Machine-learning estimates, not calculations

compound, space group, system, functional, remark, result
InGaZnO4 (indium gallium zinc oxide), P2/m, "substitutional Al on the Zn site complexed with substitutional Li on the Ga site, an ordered alloy", estimated HSE06, shallow levels aren't counted, transition level above valence band (+1/0) 0.4 eV
Si (elemental silicon), -, C interstitial defect complexed with a Ni interstitial defect, ML-predicted HSE06, shallow levels aren't counted, transition level above valence band (0/-1) 0.98 eV
hafnon (hafnium(IV) silicate), -, substitutional K on the Si site complexed with a F interstitial defect, ML-HSE06, shallow levels aren't counted, transition level above valence band (0/-1) 1.93 eV
wurtzite BeO, P63mc, Li on Be's site next to Si on Be's site, surrogate HSE06, shallow levels aren't counted, transition level above valence band (+1/-1) 6.9 eV
quartz-type germanium(IV) oxide, -, Cr interstitial defect complexed with a N interstitial defect, ML-estimated HSE06, shallow levels aren't counted, transition level above valence band (+2/+1) 1.4 eV
α-Al2O3, R-3c, Li on Al's site next to Si on Al's site, estimated HSE06, shallow levels aren't counted, transition level above valence band (0/-1) 1.12 eV
baddeleyite (zirconium(IV) oxide), -, substitutional Ti on the Zr site complexed with a C interstitial defect, surrogate HSE06, shallow levels aren't counted, transition level above valence band (+1/0) 2.95 eV
GaN (gallium mononitride), -, substitutional Mg on the Ga site complexed with a N vacancy, ML-HSE06, shallow levels aren't counted, transition level above valence band (+2/0) 0.77 eV